compound  space group  method  electronic polarizability [Å³ per formula unit]
V3O7 (trivanadium heptaoxide)  Pmmn, #59  ML-HSE06  15.4
SrIn2N2  P63/mmc  ML-HSE06  14.8